# Approximate values from a learned model for real and hypothetical materials (not first-principles results)

formula  symmetry  case  functional  remark  result
rhombohedral MgTiIn3Ir3  R3m  -  ML-r2SCAN  -  modulus of rigidity (G) 53 GPa
GeAsSe(001) (Pnna) covered by TiO2(112) (I41/amd)  -  -  ML-r²SCAN+rVV10  this method failed a lab check  work of separation per unit area 0.29 J/m²
monoclinic PtGeSb(201) slab  P2/m  -  ML-r2SCAN  -  work function Φ 4.70 eV
monoclinic Ba4Zn2CrWO12  P21  300 K  ML-r²SCAN+rVV10  -  phonon thermal conductivity of the isotopically pure crystal 1.61 W/mK
GaN/Cd0.1875Zn0.8125O heterojunction, coherently strained to (0001)-oriented ZnO  -  -  ML-HSE06 + spin-orbit coupling  this method failed a lab check  conduction band offset (Cd0.1875Zn0.8125O relative to GaN) -0.75 eV
amorphous Si50Al41La9 oxynitride with 11% N  -  -  ML-r²SCAN+rVV10  a learned potential made the glass  modulus of elasticity in tension 105 GPa
β-AlIn0.5Ga0.5O3/β-Al1.25In0.25Ga0.5O3 heterojunction, coherently strained to (−201)-oriented β-Ga2O3  -  -  an ML model of a dielectric-dependent hybrid + spin-orbit coupling  this method failed a lab check  valence band offset (β-AlIn0.5Ga0.5O3 relative to β-Al1.25In0.25Ga0.5O3) 0.38 eV
triclinic C17H14ClNO5(2-21) slab  P-1  -  ML-r²SCAN+U  -  ionization energy 5.70 eV
tetragonal Sr2Zn4Si2As(114) slab  I-4m2  -  ML-r2SCAN  -  specific surface energy 0.78 J/m²
orthorhombic Sc5InNi4Mo2Pt9(110) slab  Cmcm  -  ML-r2SCAN  -  specific surface energy 1.87 J/m²
Ta  Im-3m  dilute Y solute  ML-r2SCAN  -  solution enthalpy referenced to the pure solute element 2.10 eV
NaBaScS3  Pnma  -  ML-r²SCAN+rVV10  -  CBM effective mass 0.86 m_e
F-43m CuCl(110) on R3m MoS2(0001)  -  -  ML-r²SCAN+rVV10 with HSE06 band edges  -  valence band offset (CuCl relative to MoS2) -0.05 eV
monoclinic LiSCaN·2H2O  C2/c  -  ML-HSE06  -  predicted electronic band gap 4.71 eV
orthorhombic Cs4NaPu3O12  Cmcm  -  ML-HSE06  -  high-frequency dielectric constant ε∞ 3.92
Al(001) on Hf-ended SrHfO3(101) (orthorhombic perovskite structure)  -  -  ML-r²SCAN+rVV10 with HSE06 band edges  -  Ec − EF at the interface 1.86 eV
rhombohedral BeAl2Se4  R-3m  -  ML-r²SCAN+rVV10  -  mh 1.52 m_e
BaZrO3(100) (Pm-3m) covered by NbSe3(001) (P21/m)  -  -  ML-r²SCAN+rVV10  this method failed a lab check  work of separation per unit area 0.50 J/m²
orthorhombic Sc3GaTe  Cmcm  -  ML-r2SCAN  -  ρ(300 K) 74 μΩ-cm
Co5Ga4  I4/mmm  (110) surface  ML-r2SCAN  -  specific surface energy 1.54 J/m²
monoclinic Li4Pb2Si3O10  C2/c  -  ML-r²SCAN+U  -  predicted electronic band gap 3.97 eV
monoclinic V3Cl(100) slab  P21/m  -  ML-r2SCAN  -  work function Φ 4.16 eV
monolayer GaTe on a PtTe2 electrode  -  -  ML-r²SCAN+rVV10  -  ideal work of separation (unrelaxed) 0.24 J/m²
rhombohedral Pt  R-3m  antimony dissolved at low concentration  ML-r²SCAN+rVV10  -  solution enthalpy referenced to the pure solute element -0.55 eV